Learned estimates of DFT results for real and hypothetical materials.

[ML-r2SCAN with HSE06 band edges] Ca2Sb2O7 (calcium pyroantimonate) (space group Imma, no. 74), point defect F_O, at the defect's most favorable μ limit (remark: further charges may be stable): defect formation energy at mid-gap = -0.40 eV